Estimates for ideal, clean interfaces

Task: estimate the estimated r2SCAN+rVV10 result for the cubic BaF$_2$(110)/monoclinic Zn$_2$V$_2$O$_7$(021) interface.
Answer: work of interfacial separation 0.18 J/m2

Task: estimate the estimated r2SCAN+rVV10 result for I4/mmm TaNi2(112) on I-42d ZnGeP2(110) (remark: this method failed a lab check: work of separation).
Answer: work of interfacial separation 3.2 J/m2

Task: estimate the estimated r2SCAN+rVV10 result for the tetragonal MnPd(110)/hexagonal Ta$_4$AlC$_3$(0001) interface.
Answer: work of interfacial separation 4.09 J/m2

Task: estimate the estimated r2SCAN+rVV10 result for Cmcm ZrSi(010) on P63/mmc NiSb(10-10).
Answer: work of interfacial separation 1.32 J/m2